crystal, symmetry, system, theory, remark, result
"Te-Ge-Sb-Si glass (21 at.% Ge, 17 at.% Sb and 13 at.% Si, balance Te)", -, -, ML-r²SCAN+rVV10, a learned potential made the glass, tensile modulus 24.8 GPa
CsYSe4, P4/nbm, -, ML-r²SCAN+rVV10, -, valence-band hole effective mass 0.46 mₑ
yttrium hafnium zirconium oxide glass (Y0.59Hf0.27Zr0.14O1.705), -, -, ML-r²SCAN+rVV10, a learned potential made the glass, density ρ 6.40 g/cm3
Hf7Mn7BiSb14 (0001) surface, P-3m1, -, ML-r2SCAN meta-GGA, -, surface energy per unit area 0.42 J/m^2
TiSi (001) covered by AlB2-type YSi2 (10-11), -, -, ML-r²SCAN+rVV10, this method failed a lab check, ideal work of separation (W_sep) 2.10 J/m^2
Pd, Fm-3m, dilute Co solute, ML-r2SCAN meta-GGA, -, E_sol relative to the pure solute element -0.13 eV
TaSb2 (10-1)/RbMnF3 (111) Schottky contact, -, -, ML-r²SCAN+rVV10 with HSE06 band edges, this method failed a lab check, φ_Bn 3.30 eV
Ti3Ta2Cu3 (001) surface, Cmcm, -, ML-r2SCAN meta-GGA, -, electron work function 4.25 eV
BiCrCl6, C2, -, ML-r²SCAN+U+rVV10, -, heat of formation -1.25 eV per atom
Sc3TiIn2P2, R3, -, ML-r2SCAN meta-GGA, -, intrinsic resistivity at 300 K 45.6 uOhm cm
ordered Ga0.5Al0.5P, I-42d, P_i, ML-HSE06 hybrid DFT, further charges may be stable, transition level ε(0/-) measured from the VBM 1.36 eV
Ba3In2O6 (001) covered by LaCu2 (10-11), -, -, ML-r²SCAN+rVV10, this method failed a lab check, ideal work of separation (W_sep) 1.61 J/m^2